Machine-learning estimates, not calculations

- wurtzite GaN (P63mc), nearest-neighbor pair of Y in place of one Ga atom and Cd replacing a Ga atom: estimated HSE06 (remark: shallow levels aren't counted) 0/-1 thermodynamic level (from VBM) 0.5 eV
- cubic InP (F-43m), N at an interstitial site paired with the Na_i defect at nearest-neighbour distance: ML-estimated HSE06 (remark: shallow levels aren't counted) energy of the +1/0 transition above the valence band top 0.47 eV
- alpha-quartz SiO2 (P3221), Sc on Si's site next to interstitial H: ML-estimated HSE06 (remark: shallow levels aren't counted) ε(0/-2) above the valence band maximum 6.35 eV
- zinc-blende ZnS (F-43m), Mg_Zn-N_i pair: estimated HSE06 (remark: shallow levels aren't counted) thermodynamic +1/0 level above the valence band 0.82 eV
- monoclinic HfO2, interstitial nitrogen beside a Co_i interstitial: estimated HSE06 (remark: shallow levels aren't counted) 0/-1 thermodynamic level (from VBM) 3.5 eV
- InGaZnO4 (P2/m), Fe_i defect and B occupying one Ga site side by side, an ordered alloy: ML-predicted HSE06 (remark: shallow levels aren't counted) +2/+1 level, VBM-referenced 1.92 eV
- HfZrO4 (Pc), nearest-neighbor pair of a V_Hf vacancy and potassium at a hafnium site, an ordered alloy: ML-estimated HSE06 (remark: shallow levels aren't counted) location of ε(-1/-2) above the valence band edge 1.75 eV
- zinc-blende AlAs, Te substituting for As immediately neighbouring the F-on-As substitution: surrogate HSE06 (remark: shallow levels aren't counted) transition level above valence band (+1/-1) 1.58 eV
- wurtzite ZnO, complex of a phosphorus atom occupying a zinc site and tin substituting for zinc: ML-HSE06 (remark: shallow levels aren't counted) ε(+2/+1) referenced to the valence band edge 1.99 eV
- monoclinic ZrO2, one Mo atom in place of a host Zr atom adjacent to the O monovacancy: ML-HSE06 (remark: shallow levels aren't counted) ε(0/-1) above the valence band maximum 4.43 eV
- silicon, Ag replacing a Si atom next to a P atom occupying a Si site: ML-predicted HSE06 (remark: shallow levels aren't counted) (+1/0) level measured from the valence band maximum 0.31 eV
- diamond-cubic Ge (Fd-3m), Ga_Ge-Fe_i pair: ML-predicted HSE06 (remark: shallow levels aren't counted) +1/0 level relative to the VBM 0.06 eV
- litharge-type SnO, interstitial Co next to interstitial Na: ML-HSE06 (remark: shallow levels aren't counted) thermodynamic +3/+2 level above the valence band 0.11 eV
- wurtzite AlN, nearest-neighbor pair of a Ca_Al substitution and an As_N substitution: surrogate HSE06 (remark: shallow levels aren't counted) transition level above valence band (+2/+1) 1.21 eV
- rock-salt MgO, Cr interstitial directly beside one Li atom in an interstitial position: ML-HSE06 (remark: shallow levels aren't counted) +3/+2 ionization level above the VBM 2.75 eV
- ceria (CeO2) (Fm-3m), complex of substitutional B on the Ce site and the Al_Ce substitutional defect at nearest-neighbour separation: estimated HSE06 (remark: shallow levels aren't counted) +3/+2 ionization level above the VBM 0.35 eV
- bixbyite In2O3, nearest-neighbour pair of one Be atom in place of a host In atom and a single H interstitial: surrogate HSE06 (remark: shallow levels aren't counted) ε(+1/0) − E_V 0.69 eV
- rhombohedral LaAlO3 (R-3c), 1NN complex of the Cu interstitial with Si at a site normally held by Al: surrogate HSE06 (remark: shallow levels aren't counted) location of ε(+2/0) above the valence band edge 4.74 eV
- α-Al2O3, Y substituting for Al and Hf substituting for Al side by side: estimated HSE06 (remark: shallow levels aren't counted) thermodynamic charge transition level (+2/+1) from the valence band 0.12 eV
- bulk hexagonal BN, B vacancy immediately neighbouring a single In atom replacing B: ML-estimated HSE06 (remark: shallow levels aren't counted) -2/-3 level relative to the VBM 4.97 eV
- cubic Y2O3 (Ia-3), Zn_Y substitution next to a K atom at an interstitial site: ML-HSE06 (remark: shallow levels aren't counted) ε(+1/0) referenced to the valence band edge 0.82 eV
- 2H-WS2 (P63/mmc), La on the W sublattice and In substituting for W side by side: ML-estimated HSE06 (remark: shallow levels aren't counted) thermodynamic charge transition level (-1/-2) from the valence band 1.03 eV
- zinc-blende GaAs, Si_Ga-K_i complex: ML-estimated HSE06 (remark: shallow levels aren't counted) +2/0 thermodynamic level (from VBM) 1.23 eV
- 4H-SiC, interstitial Be beside Cl replacing a Si atom: estimated HSE06 (remark: shallow levels aren't counted) E(+2/+1) − E_VBM 1.18 eV
- diamond, complex of the Pd-on-C substitution and O substituting for C at nearest-neighbour separation: estimated HSE06 (remark: shallow levels aren't counted) ε(+1/0) − E_V 1.41 eV
- 2H-MoS2 (P63/mmc), complex of an In_Mo substitution and lanthanum at a molybdenum site: estimated HSE06 (remark: shallow levels aren't counted) ε(-2/-3) referenced to the valence band edge 1.2 eV
- orthorhombic Si2N2O, complex of the Sn_Si substitutional defect and a vacancy on the O sublattice at nearest-neighbour separation: ML-HSE06 (remark: shallow levels aren't counted) transition level above valence band (0/-1) 4.81 eV
- β-Si3N4, nearest-neighbor pair of Zr on the Si site and Lu replacing a Si atom: ML-predicted HSE06 (remark: shallow levels aren't counted) location of ε(+1/0) above the valence band edge 0.31 eV
- zinc-blende SiGe, interstitial Li beside a vacancy on the Si site, an ordered alloy: estimated HSE06 (remark: shallow levels aren't counted) transition level for 0/-1 relative to the VBM 0.38 eV
- quartz-type GeO2, nearest-neighbor pair of Ta replacing a Ge atom and a Na atom occupying a Ge site: estimated HSE06 (remark: shallow levels aren't counted) +1/0 thermodynamic level (from VBM) 1.07 eV
- hexagonal La2O3, nearest-neighbour pair of the Sn-on-La substitution and the La monovacancy: estimated HSE06 (remark: shallow levels aren't counted) transition level above valence band (-4/-6) 5.24 eV
- fluorite CaF2, Cu_i defect immediately neighbouring one Cl atom in an interstitial position: ML-predicted HSE06 (remark: shallow levels aren't counted) (+1/0) level measured from the valence band maximum 4.1 eV